## β-Al1.25In0.5Ga0.25O3/β-Al0.75In0.5Ga0.75O3 on β-Al1.5Ga0.5O3(001)
an ML model of a dielectric-dependent hybrid + SOC results
remark: this method failed a lab check
conduction band lineup (second layer measured from the first layer): -0.42 eV

## Ca$_{0.5}$Pb$_{0.5}$Zr$_{0.5}$Sn$_{0.5}$O$_3$/PbTiO$_3$ on Ca$_{0.5}$Pb$_{0.5}$Zr$_{0.5}$Sn$_{0.5}$O$_3$(001)
an ML model of a dielectric-dependent hybrid + SOC results
remark: this method failed a lab check
conduction band lineup (second layer measured from the first layer): -1.91 eV